The numbers that follow are not calculations or measurements: all are machine-learned estimates of what the specified method would give. Some random noise has been added.

Next is interstitial S where Yb3Ge5 meets SiGe(001) (remark: an idealized interface), where ML-predicted r2SCAN puts the segregation energy (energy change on moving the dopant from inside the semiconductor to its most stable interface site) at -5.8 eV.
For the interfacial work of separation (both surfaces relaxed, impurity retained by the one that binds it more strongly) of Ce(001) deposited over S at 1 monolayer coverage on Zr-ended aluminium diboride-type ZrB2(0001) (remark: not checked against measurements), ML-predicted r2SCAN yields 2.1 J/m².
For reference, the ML-predicted HSE06 total cluster binding energy for the BSbV cluster in Ge (remark: all defects neutral) is 1.7 eV.
Turning to a defect pair in Ge with substitutional Cr on the Ge site next to substitutional S, the ML-predicted HSE06 binding energy (cost of moving the two defects far apart, all species neutral) amounts to about 2.12 eV.
In the case of a pair of adjacent defects in SiC (F-43m) comprising one Na atom in an interstitial position and Bi on the Si sublattice, the pair binding energy (energy of the isolated neutral defects minus that of the neutral pair) from ML-predicted HSE06 is about 0.67 eV.
With exchange and correlation described by ML-predicted r2SCAN, the interface segregation energy (lowest-energy interface site minus semiconductor bulk site) for interstitial N at the plane of contact between Ni3Ge and Si(110) (remark: an idealized interface) is -1.94 eV.
Estimated bulk-to-interface transfer energy (dopant energy at the best interface site minus that in the semiconductor) for the Y/Si(110) heterointerface hosting interstitial Ta (remark: an idealized interface) (ML-predicted r2SCAN): -3.65 eV.
The ML-predicted HSE06 result for the capture energy (drop in energy on adding one neutral interstitial to the neutral cluster) of the defect in silicon made by adding interstitial Ni to a monovacancy with two Be substituted in its first shell is about 2.39 eV.
The ML-predicted HSE06 data give the cluster binding energy (isolated neutral vacancy and dopants minus the neutral cluster) for the vacancy-dopant cluster Ga2MgV in silicon as 4.8 eV.
With the ML-predicted HSE06 functional, the pair stabilization energy (energy saved by combining two neutral defects into a neutral complex) for one C atom in place of a host O atom directly beside a single Pt interstitial in SnO2 works out to about 3.2 eV.
At the ML-predicted r2SCAN level, the interface segregation energy (referenced to the dopant inside the semiconductor, negative if the best interface site attracts it) for a single Mo interstitial at the buried interface of V3Sn (relaxed from COD 1540204)-covered Si(110) (remark: an idealized interface) is -2.6 eV.
When P at a site normally held by O next to the Na_i defect in SnO2 is treated with ML-predicted HSE06, the neutral-state binding energy is about 1.50 eV.
The entry for germanium containing an interstitial Ni atom attached to a cluster of two Sn substituted next to a vacancy records the ML-predicted HSE06 neutral-interstitial binding energy as 2.60 eV.
Using ML-predicted HSE06, we find that the neutral-pair binding energy (positive when the pair is more stable than its separate neutral parts) for the nearest-neighbour configuration of one As atom in place of a host Ge atom and substitutional H on the Si site in SiGe, ordered as zinc blende (the real alloy is random) is 1.68 eV.
If ML-predicted r2SCAN is used for an interstitial Nb atom in the interfacial region of Zr3In/Si(001) (remark: an idealized interface), the resulting dopant segregation energy is -1.9 eV.
Going by ML-predicted r2SCAN, the segregation energy (minimum dopant energy over interface sites minus its energy within the semiconductor) for the Al-on-Si substitution at the interface that Si(001) forms with Pd2B (remark: an idealized interface) should be -1.8 eV.
The predicted interstitial trapping energy (energy before capture minus energy after, neutral charge states throughout) for the complex formed when the Zr_i defect joins a single S3V defect in silicon, using ML-predicted HSE06, is 2.6 eV.
